Values estimated by a neural network for real and hypothetical materials.

Calculations on RaFe₂(P₂O₇)₂ (space group #2) (300 K) with ML-r2SCAN+U yield a lattice thermal conductivity including grain-boundary scattering (100 nm grains) of 2.4 W/m-K.

Calculations on MgCdP4 (space group Pc) (at 300 K) with ML-r2SCAN+rVV10 yield a lattice thermal conductivity including grain-boundary scattering (100 nm grains) of 2.6 W/m-K.

With ML-r2SCAN+U, we obtain for GaPtSbO₆ (space group #163) (300 K) a lattice thermal conductivity including grain-boundary scattering (100 nm grains) of 10 W/m-K.

Calculations on BiAsO3 (space group P21/c) (at 300 K) with ML-r2SCAN+rVV10 yield a lattice thermal conductivity including grain-boundary scattering (100 nm grains) of 1.6 W/m-K.

With ML-DFT (r2SCAN), we obtain for Be₃ZnNi₂SnS₈ (space group #38) (300 K) a lattice thermal conductivity including grain-boundary scattering (100 nm grains) of 6 W/m-K.

Calculations on CdTiO₃ (cadmium titanium oxide) (space group #26) (300 K) with ML-DFT (r2SCAN) yield a lattice thermal conductivity including grain-boundary scattering (100 nm grains) of 2.9 W/m-K.

With ML-DFT (r2SCAN), we obtain for Nd₃VO₇ (neodymium vanadium oxide) (space group #62) (300 K) a lattice thermal conductivity including grain-boundary scattering (100 nm grains) of 2.1 W/m-K.

With ML-DFT (r2SCAN), we obtain for Zn₃(BO₃)₂ (space group #58) (300 K) a lattice thermal conductivity including grain-boundary scattering (100 nm grains) of 2.8 W/m-K.

With ML-r2SCAN+rVV10, we obtain for ZnIn₂P₄S₁₄ (space group #5) (300 K) a lattice thermal conductivity including grain-boundary scattering (100 nm grains) of 1.0 W/m-K.

With ML-r2SCAN+rVV10, we obtain for K₃SbSe₄ (space group #161) (300 K) a lattice thermal conductivity including grain-boundary scattering (100 nm grains) of 0.34 W/m-K.

With ML-r2SCAN+U, we obtain for CoBa(SO4)2 (space group P21/m) (at 300 K) a lattice thermal conductivity including grain-boundary scattering (100 nm grains) of 1.0 W/m-K.

Calculations on KLi₃Gd₄O₈ (potassium lithium gadolinium oxide) (space group #82) (300 K) with ML-DFT (r2SCAN) yield a lattice thermal conductivity including grain-boundary scattering (100 nm grains) of 1.9 W/m-K.